Machine-learning estimates, not calculations

Crystal	Functional	Remark	Work of separation [J m-2]
ZrAl3(101) (I4/mmm) on C(100) (Fd-3m)	estimated r²SCAN+rVV10	this method failed a lab check: work of separation	4.19
BiOBr(001) (P4/nmm) on RbTmS2(10-11) (R-3m)	estimated r²SCAN+rVV10	-	0.24
Ni3Sn4(100) (C2/m) on TiB2(0001) (P6/mmm)	estimated r²SCAN+rVV10	-	4.03
I4/mmm Y2BiO2(001) on I4/mmm Gd2BiO2(101)	estimated r²SCAN+rVV10	-	1.92
Pnma TiB(001) on F-43m DyNiSb(110)	estimated r²SCAN+rVV10	this method failed a lab check: work of separation	2.87
AgCuS(001) (Cmcm) on AlAs(111)A (F-43m)	estimated r²SCAN+rVV10	-	2.07
LaZn5(10-10) (P6/mmm) on Gd2BiO2(001) (I4/mmm)	estimated r²SCAN+rVV10	-	2.28
Ba3SiO5(112) (I4/mcm) on NaO(10-10) (P-62m)	estimated r²SCAN+rVV10	-	0.95
Si2N2O(110) (Cmc21) on HfO2(001) (P42/nmc)	estimated r²SCAN+rVV10	-	2.8
C2/m Gd3BiO3(20-1) on I41/a SrWO4(112)	estimated r²SCAN+rVV10	-	1.27
R-3m KYS2(10-14) on Fm-3m PbS(100)	estimated r²SCAN+rVV10	-	0.91
HfRu(100) (Pm-3m) on SnO2(110) (P42/mnm)	estimated r²SCAN+rVV10	this method failed a lab check: work of separation	4.59
Co(111) (Fm-3m) on ZnPdF6(12-32) (R-3)	estimated r²SCAN+rVV10	this method failed a lab check: work of separation	2.2
Pm-3m NdCd(110) on Pnma SrCaSn(100)	estimated r²SCAN+rVV10	this method failed a lab check: work of separation	1.15
Y(0001) on ZrSi(111)	estimated r²SCAN+rVV10	this method has passed no lab check, and failed one on pairs that react	2.58
Mn2Au(103) (I4/mmm) on HoRh(110) (Pm-3m)	estimated r²SCAN+rVV10	-	2.71